{"formula": "monoclinic Ca-Zn-Ru compound Ca2Zn3Ru(010) surface", "sg": "Cm", "xc": "ML-DFT (r2SCAN)", "mean in-plane tensile surface stress [N/m]": 0.80}
{"formula": "Zr6GaBi2", "sg": "P-62m", "xc": "ML-DFT (r2SCAN)", "elastic anisotropy (universal index)": 0.115}